{"compound": "GaB4Sb5", "space_group": "I-4", "method": "ML-r2SCAN+rVV10", "energy of formation [eV/atom]": 0.2}
{"compound": "ZrRu/AlN (10-10) interface", "method": "ML-r2SCAN meta-GGA", "interface energy [J/m²]": 2.2}
{"compound": "CsMnTe2", "space_group": "C2/m, monoclinic", "method": "ML-evGW0", "estimated band gap [eV]": 0.8}
{"compound": "film of Au (001) on calcite-structured CaCO3 (10−14)", "method": "ML-r2SCAN+rVV10 with HSE06 band edges", "electron barrier [eV]": 4.4}
{"compound": "Pd5AgMn6", "space_group": "P2/m, monoclinic", "method": "ML-r2SCAN meta-GGA", "plasma frequency [eV]": 2.9}
{"compound": "MgZr4N6", "space_group": "C2/m, monoclinic", "method": "ML-HSE06 hybrid DFT", "static permittivity": 54}
{"compound": "glassy Y2O3-SiO2-La2O3 (39.5 mol% Y2O3 and 15.5 mol% La2O3, balance SiO2)", "method": "ML-r2SCAN meta-GGA", "remark": "a learned potential made the glass", "formation energy [eV/atom]": -3.5}
{"compound": "Pd7SnSb2(0 1 0)", "space_group": "P21/m, monoclinic", "method": "ML-r2SCAN meta-GGA", "work function [eV]": 4.7}
{"compound": "Ga3Bi9H2C2S24(0 1 0)", "space_group": "Cmc21, orthorhombic", "system": "from the bulk band edges", "method": "ML-r2SCAN+rVV10", "ionization energy [eV]": 6.0}
{"compound": "Pd3P/ZnSe (001) interface", "method": "ML-r2SCAN meta-GGA", "interface energy [J/m²]": 0.9}
{"compound": "ZnSn(ScO3)2", "space_group": "Pm", "system": "(100) surface", "method": "an ML model of the study of adsorption in HSE06 (starting from r2SCAN's structures)", "adsorption energy of OH by HSE06 [eV]": 1.8}
{"compound": "C12H11BrO4S", "space_group": "P-1, triclinic", "method": "ML-HSE06 hybrid DFT", "estimated band gap [eV]": 4.1}
{"compound": "calcium metal", "space_group": "Im-3m, cubic", "system": "dilute solid solution of niobium", "method": "ML-r2SCAN meta-GGA", "heat of solution from its element [eV]": 1.5}
{"compound": "ZnAl2Te4 (100) [I-4]/ScNbO4 (110) [P2/c], fit 2", "method": "ML-r2SCAN+rVV10 with HSE06 band edges", "valence offset (film less substrate) [eV]": 2.0}
{"compound": "film of Sn (100) on Sn-terminated orthorhombic perovskite-structured CaSnO3 (010)", "method": "ML-r2SCAN+rVV10", "remark": "this method failed a lab check", "work of separation [J/m²]": 1.0}
{"compound": "amorphous In0.7Ge0.3ON0.43/ML MoS2 insulator-semiconductor interface", "method": "ML-r2SCAN with hybrid band edges", "remark": "a learned potential made the glass; this method failed a lab check", "electron barrier [eV]": -0.5}
{"compound": "BaLaAgSSe2", "space_group": "P21, monoclinic", "method": "ML-r2SCAN+rVV10", "hole mass [m_e]": 1.0}
{"compound": "barium gallate", "space_group": "Ama2, orthorhombic", "method": "ML-r2SCAN meta-GGA", "mean electron mass [m_e]": 0.4}
{"compound": "Ta2Co/Si (001) interface", "method": "ML-r2SCAN with HSE06 band edges", "remark": "this method failed a lab check", "electron barrier [eV]": 0.5}
{"compound": "glassy Al2O3-MgO (44.9 mol% Al2O3, balance MgO)", "method": "ML-r2SCAN with HSE06's shift", "remark": "a learned potential made the glass; this method failed a lab check", "estimated Tauc gap [eV]": 5.0}
{"compound": "glassy Ta2O5-Y2O3-HfO2 (27.6 mol% HfO2 and 14.7 mol% Y2O3, balance Ta2O5)", "method": "ML-r2SCAN meta-GGA", "remark": "a learned potential made the glass", "static dielectric constant": 19}
{"compound": "MgBe2Se3(0 1 0)", "space_group": "Cc, monoclinic", "system": "from the bulk band edges", "method": "ML-r2SCAN meta-GGA", "ionization energy [eV]": 6.1}
{"compound": "glassy As7Se51Si18Te24", "method": "ML-HSE06 hybrid DFT", "remark": "a learned potential made the glass", "estimated gap without tail states [eV]": 2.1}
{"compound": "Bi2TeS2", "space_group": "R-3m, rhombohedral", "system": "Rh incorporated on the Bi sublattice", "method": "ML-DD-RSH-CAM", "remark": "further charges may be stable", "transition level above valence band (0/-1) [eV]": 0.8}
{"compound": "ML SnO/Nb2CS2 interface", "method": "ML-r2SCAN+rVV10 with HSE06 band edges", "remark": "this method failed a lab check", "electron barrier [eV]": 3.1}
{"compound": "Li4MgSi", "space_group": "P6/mmm", "system": "(10-11) surface", "method": "ML-BEEF-vdW, on RPBE's structures", "adsorption energy of CO by BEEF-vdW [eV]": -0.8}
{"compound": "SrGeO3/BiSc0.25In0.75O3 heterojunction (substrate: KTa0.75Nb0.25O3(001))", "method": "an ML model of a dielectric-dependent hybrid + spin-orbit coupling", "remark": "this method failed a lab check", "hole barrier from the first layer into the second [eV]": -0.8}
{"compound": "AuSn4 (110) [Ccce]/GaS (0001) [P63/mmc]", "method": "ML-r2SCAN+rVV10 with HSE06 band edges", "remark": "this method failed a lab check", "electron barrier [eV]": 0.5}
{"compound": "In6Pt7Rh2O3", "space_group": "R3, rhombohedral", "system": "one indium and one platinum atom with their lattice sites swapped, charge: 0", "method": "ML-r2SCAN meta-GGA", "energy to exchange two nearby atoms [eV]": 1.4}
{"compound": "WIr/InP (001) interface", "method": "ML-r2SCAN with HSE06 band edges", "remark": "this method failed a lab check", "electron barrier [eV]": 0.4}
{"compound": "Ti4Cu8AgAu7S16", "space_group": "P42/mcm, tetragonal", "system": "antisite Ti on the S sublattice", "method": "ML-r2SCAN with HSE06 band edges", "remark": "further charges may be stable", "transition level above valence band (+1/0) [eV]": 0.8}
{"compound": "bcc elemental chromium", "system": "dilute solid solution of lanthanum", "method": "ML-r2SCAN meta-GGA", "heat of solution from its element [eV]": 4.8}